# ML estimates for possibly hypothetical materials

crystal	symmetry	theory	predicted energy gap including spin-orbit interaction [eV]
ZnCaBa2O2Te2	P3m1	ML-r²SCAN+rVV10	2.21
PbSbF7	P-1	ML-r²SCAN	4.55